Fm-3m Pt (111) on a Fm-3m BaF2 (111) substrate, fit 2
functional: ML-r²SCAN+rVV10 with HSE06 band edges
remark: this method failed a lab check
electron barrier: 4.42 eV

P63/mmc Os (10-11) on an I41/amd ZrSiO4 (110) substrate
functional: ML-r²SCAN+rVV10 with HSE06 band edges
remark: this method failed a lab check
electron barrier: 2.14 eV

Fm-3m Cu(111) on Pnma YScO3(001)
functional: ML-r²SCAN+rVV10 with HSE06 band edges
remark: this method failed a lab check
electron barrier: 3.08 eV

Fm-3m NdSe (100) on a P21/c LaTaO4 (100) substrate
functional: ML-r²SCAN+rVV10 with HSE06 band edges
remark: this method failed a lab check; 4f levels left out
electron barrier: 0.24 eV

P63/mmc PdTe(10-10) on P43212 ZnP2(001)
functional: ML-r²SCAN+rVV10 with HSE06 band edges
remark: this method failed a lab check
electron barrier: 1.23 eV

Imm2 Cu2SnTe3 (010) on a Pnma CaZrO3 (100) substrate, fit 2
functional: ML-r²SCAN+rVV10 with HSE06 band edges
remark: this method failed a lab check
electron barrier: 2.12 eV

Fm-3m Cu (111) on a Pnma Mg2SiO4 (100) substrate
functional: ML-r²SCAN+rVV10 with HSE06 band edges
remark: this method failed a lab check
electron barrier: 3.44 eV

Fm-3m Ag (111) on a F-43m SiC (110) substrate, fit 2
functional: ML-r²SCAN+rVV10 with HSE06 band edges
remark: this method failed a lab check
electron barrier: 0.64 eV

P6/mmm YCu5(10-10) on F-43m BAs(111)B
functional: ML-r²SCAN+rVV10 with HSE06 band edges
remark: this method failed a lab check
electron barrier: 1.27 eV

C2/m NbTe2(20-1) on F-43m InAs(110)
functional: ML-r²SCAN+rVV10 with HSE06 band edges
remark: this method failed a lab check
electron barrier: -0.11 eV

Pnma PdGe (101) on an Imma Zn2SnO4 (001) [spinel (100)] substrate
functional: ML-r²SCAN+rVV10 with HSE06 band edges
remark: this method failed a lab check
electron barrier: 0.35 eV

I4/m Nb5Se4(100) on Pmc21 AlGaN2(100) [wurtzite (11-20)], fit 2
functional: ML-r²SCAN+rVV10 with HSE06 band edges
remark: this method failed a lab check
electron barrier: 2.00 eV

Fm-3m LaTe (100) on a Pnma GeS (100) substrate
functional: ML-r²SCAN+rVV10 with HSE06 band edges
remark: this method failed a lab check
electron barrier: 0.28 eV

R-3m SrSn2As2 (0001) on a Pnma InSbS3 (001) substrate
functional: ML-r²SCAN+rVV10 with HSE06 band edges
remark: this method failed a lab check
electron barrier: 0.02 eV

P63/mmc V2AlC (0001) on a P42/m PdS (001) substrate
functional: ML-r²SCAN+rVV10 with HSE06 band edges
remark: this method failed a lab check
electron barrier: -0.03 eV

C2/m Hf2Te (001) on a Fm-3m Na2Se (111) substrate
functional: ML-r²SCAN+rVV10 with HSE06 band edges
remark: this method failed a lab check
electron barrier: 0.62 eV